Approximate values from a learned model for real and hypothetical materials.

formula; symmetry; case; method; remark; result
Au3Ni2Cu21La8; P-4, no. 81; -; ML-DFT (r2SCAN); -; imaginary part of the interband dielectric function at 2 eV 15.8
Mn6Ta5Ti; Cmmm, no. 65; -; ML-DFT (r2SCAN); -; resistivity–mean free path product along the worst axis 14.5 ×10⁻¹⁶ Ω m²
Na2USiO6; I41/acd; -; ML-r2SCAN shifted to the HSE06 gap; -; optical absorption edge at 1 μm⁻¹ (direct transitions only) 4.48 eV
Co2PdSe4; Fd-3m, no. 227; neutral Se vacancy (VSe), at the Se-rich extreme; ML-DFT (r2SCAN); -; unrelaxed formation energy E_f 2.73 eV
CdSrRb2Te2; Pmc21, no. 26; -; ML-r2SCAN+rVV10; -; predicted direct gap Eg^dir 1.07 eV
Ba3(BAs2)2; Immm; -; ML-DFT (r2SCAN); -; average sound speed v_avg 2.24 km/s
α-Ga2O3(0001)/nickel monosilicide interface; -; -; ML-r2SCAN with HSE06 band edges; this method failed a lab check; hole barrier height 4.20 eV
In3Pt2Y2; C2/m, no. 12; -; ML-DFT (r2SCAN); -; imaginary part of the interband dielectric function at 1.5 eV 23.1